Surrogate-model predictions

Formula  Functional  Remark  Work of separation per unit area [J m⁻²]
cubic Nb3Sn(100) on a tetragonal HfSiS(001) substrate  estimated r²SCAN+rVV10  -  1.5
tetragonal CrO2(101) on a tetragonal FePt(001) substrate  estimated r²SCAN+rVV10  -  3.2
trigonal AgScSe2(10-10) on a rhombohedral GeTe(11-20) substrate  estimated r²SCAN+rVV10  -  0.4
cubic HfC(100) on a CsCl-type YbPd(111) substrate  estimated r²SCAN+rVV10  -  2.4
A15 W(110) on a hexagonal C(0001) substrate  estimated r²SCAN+rVV10  -  0.9
tetragonal Mo5Si3(100) on a cubic Laves phase MgCu2(100) substrate  estimated r²SCAN+rVV10  -  3.4
trigonal Ni2In3(0001) on a rhombohedral RbTmO2(10-14) substrate  estimated r²SCAN+rVV10  this method failed a lab check: work of separation  0.8
cubic HoTe(100) on a tetragonal InGaAs2(112) [zincblende (110)] substrate  estimated r²SCAN+rVV10  this method failed a lab check: work of separation  0.9